Ca2Hf6Mn9In12Sn5 (I4/mmm)
functional: ML-r²SCAN
largest spin moment within a sphere: 3.73 μB

AgGdP2O7 (P-1)
functional: ML-r²SCAN
hole density of states mass: 10.4 m_e

Tb3MgGaS7 (P1), at 300 K
functional: ML-r²SCAN
median lifetime (heat carriers): 15.4 ps

Zn3BePoTe3 (R3m)
functional: ML-r2SCAN+rVV10
elastic constant (C33): 93 GPa

Sc8CAs3Se3 (R-3m)
functional: ML-r²SCAN
absorption of a small sphere in water (400 to 700 nm): 11.4 μm²/μm³

NaTaO3(120)/Mg(0001) interface
functional: ML-r2SCAN+rVV10
spacing: 1.38 Å

Zr6Sc2Cu3SiSb10 (P-4m2)
functional: ML-r²SCAN
permittivity at 633 nm (ε1): 8.1

Pd3Pt4Sb (I4/mmm)
functional: ML-r²SCAN
rms Fermi velocity: 2.81 ×10⁵ m/s